Estimated by a model fitted to DFT

[ML-predicted r²SCAN+rVV10] F-43m BP(111)B on R-3m YOF(0001): work of separation (WoS) = 0.36 J m-2
[ML-predicted r²SCAN+rVV10] LaCuO2(11-20) (R-3m)/HfZrO4(110) (P-1) [baddeleyite (110)]: work of separation (WoS) = 1.58 J m-2
[ML-predicted r²SCAN+rVV10] Nb2B3(010) (Cmcm)/Ru(0001) (P6_3/mmc): work of separation (WoS) = 4.81 J m-2
[ML-predicted r²SCAN+rVV10] ScS(100) (Fm-3m)/Mg(10-10) (P6_3/mmc): work of separation (WoS) = 0.8 J m-2